Surrogate-model predictions

## Sr3GaN3(0001) on top of ZnO(11-20)
ML-predicted r²SCAN+rVV10 results
interfacial work of separation: 1.8 J/m²

## rhombohedral MoS2(0001) on top of Xe(111)
ML-predicted r²SCAN+rVV10 results
interfacial work of separation: 0.1 J/m²